Machine-learning estimates, not calculations

formula	symmetry	case	theory	remark	result
4H-SiC	P63mc	O on C's site next to Sb on C's site	ML-predicted HSE06 hybrid DFT	-	binding energy E_b (positive = bound) for (O(C)-Sb(C))⁺ from O(C)⁰ + Sb(C)⁺ 1.38 eV
m-HfO₂	-	hydrogen interstitial defect neighboring a lithium interstitial defect (Hᵢ–Liᵢ)	ML-estimated HSE06 hybrid DFT	-	binding energy E_b (positive = bound) for (Hᵢ-Liᵢ)²⁻ from Hᵢ⁻ + Liᵢ⁻ 0.06 eV
monoclinic ZrO₂	P2₁/c	lanthanum incorporated on the zirconium sublattice neighboring a sodium interstitial defect (La(Zr)–Naᵢ)	ML-predicted HSE06 hybrid DFT	shallow levels aren't counted	E(2+/+) - E_VBM 0.27 eV